Machine-learning estimates, not calculations

crystal, theory, remark, work of separation [J/m²]
P4/mmm CoPt(001) on Pnma LaFeO3(100), ML-r²SCAN+rVV10, this method failed a lab check: work of separation, 1.97
Ar(110) (Fm-3m) with a TiB2(10-12) (P6/mmm) overlayer, ML-r²SCAN+rVV10, this method failed a lab check: work of separation, 0.17
CoSi2(110) (Fm-3m) with a TaNi2(112) (I4/mmm) overlayer, ML-r²SCAN+rVV10, -, 4.19
TmTl(111) (Pm-3m) with a Ni3C(01-12) (R-3c) overlayer, ML-r²SCAN+rVV10, -, 3.55
Ba3As2O8(01-12) (R-3m) with a PaIr3(110) (Pm-3m) overlayer, ML-r²SCAN+rVV10, this method failed a lab check: work of separation, 1.79
Nb3Ge(100) (Pm-3n) with a Cu(110) (Fm-3m) overlayer, ML-r²SCAN+rVV10, -, 3.59
VN(100) (Fm-3m) with a PdTe2(0001) (P-3m1) overlayer, ML-r²SCAN+rVV10, -, 0.95
As2Se3(010) (P2_1/c) with a Co(0001) (P6_3/mmc) overlayer, ML-r²SCAN+rVV10, this method failed a lab check: work of separation, 1.84
Sm(0001) (P6_3/mmc) with a Zr2InN(0001) (P6_3/mmc) overlayer, ML-r²SCAN+rVV10, -, 2.84
Ge2As2Te5(0001) (P-3m1) with an Ar(100) (Fm-3m) overlayer, ML-r²SCAN+rVV10, -, 0.16
Zn(0001)/wolframite-type ZnWO4(010) interface, ML-r²SCAN+rVV10, this method failed a lab check: a work of adhesion's change between two substrates, 0.42
TiAl(001) (P4/mmm) with a CrB(010) (Cmcm) overlayer, ML-r²SCAN+rVV10, -, 6.77